Ga0.5In0.5As–Al0.4375Ga0.5625As0.1875Sb0.8125 heterointerface on a (001) InP substrate | ML-HSE06 + SOC (remark: this method failed a lab check) | CBO (Al0.4375Ga0.5625As0.1875Sb0.8125 − In0.5Ga0.5As) 0.96 eV
hafnium zirconium oxynitride glass (Hf0.84Zr0.16O1.31N0.46) | ML-r2SCAN+rVV10 (remark: a learned potential made the glass) | density 9.18 g cm⁻³
Pb2ThZrO6 (001) (Pmma) | ML-r²SCAN | VBM depth below vacuum 4.96 eV
amorphous Hf54Mo46 oxide | ML-r2SCAN+rVV10 (remark: a learned potential made the glass) | density 6.87 g cm⁻³
non-crystalline 71SnO2–15.5Al2O3–13.5Ga2O3 (mol%) | ML-r2SCAN+rVV10 (remark: a learned potential made the glass) | formation energy E_f -2.10 eV per atom
Ge0.66Ca0.2B0.14O1.73 glass | ML-r2SCAN+rVV10 (remark: a learned potential made the glass) | formation energy E_f -2.10 eV per atom
CaY4Ag2Se6 (R-3m) | ML-r2SCAN+rVV10 | bulk modulus K 63 GPa
KGaCr2O8 (C2/m), Cr_Ga defect | ML-r2SCAN with HSE06 band edges (remark: further charges may be stable) | charge-state transition level (1+/0) referenced to the VBM 1.32 eV
Pd3Mg4Au (Im-3m) | ML-r²SCAN | bulk modulus K 107 GPa
EuAgSeBr (R-3m) | ML-r2SCAN+rVV10 | m_h 11.9 m₀
amorphous B49Al48Zr3 oxynitride with 28% N | ML-r2SCAN+rVV10 (remark: a learned potential made the glass) | density 2.71 g cm⁻³
S0.49Si0.28Te0.15Sb0.08 glass | an ML model of a learned potential | density 2.58 g cm⁻³
Ga4Sb3As (P-43m), Y_i defect | an ML model of the study of a defect (r2SCAN+rVV10, against HSE06's band edges) (remark: further charges may be stable) | E_f(defect) at E_F = (E_V + E_C)/2 for the most favorable chemical potentials 2.84 eV
Zr (Pm-3n), dilute Cu solute | ML-r²SCAN | ΔH_sol (elemental solute reference) 0.37 eV
HfOSe (P4/nmm), neutral Vac_O defect, under oxygen-rich conditions | ML-r²SCAN | E_form 5.99 eV
Ca5Mg3 (111) (P4/mmm) | ML-r²SCAN | electron work function 3.00 eV
R-3m Ba3V2O8(0001) on Pbam Bi2Al4O9(010) | ML-r2SCAN+rVV10 (remark: this method failed a lab check) | work per unit area to separate the interface into two free surfaces 0.50 J/m²
Sr3Ti2Si(BO3)6 (P-1) | ML-r²SCAN | modulus of rigidity (G) 63 GPa
Y5MnTe5 (C2/m) | ML-r2SCAN+rVV10 | estimated E_g 0.00 eV
C17H17N3O4 (P1) | ML-r2SCAN+rVV10 | bulk modulus K 13.6 GPa
S0.52Zn0.27In0.21 glass | ML-r2SCAN with HSE06's shift (remark: a learned potential made the glass; this method failed a lab check) | estimated Tauc gap 1.89 eV
Sc2Ti4CN3 (Pccm) | ML-r²SCAN | ΔE_f -1.49 eV per atom
Bi (R-3m), dilute Sr solute | ML-r2SCAN+rVV10 | ΔH_sol (elemental solute reference) -1.23 eV
ScTl2In3BiMo (Cmcm) | ML-r²SCAN | bulk modulus K 57 GPa